Approximate values from a learned model for real and hypothetical materials (not simulated directly)

According to ML-r2SCAN, kalistrontite (K2Sr(SO4)2) has a mh of 5.9 m_0.
According to ML-r2SCAN+rVV10, Sc2YbBi (P4/mmm) has a predicted band gap Eg of 0.00 eV.